Learned estimates of DFT results.

[an ML model of a dielectric-dependent hybrid + SOC] interface of K0.5Na0.5NbO3 with CaZrO3, coherently strained to (001)-oriented K0.5Na0.5TaO3 (remark: this method failed a lab check): ΔE_v (K0.5Na0.5NbO3 relative to CaZrO3) = 0.45 eV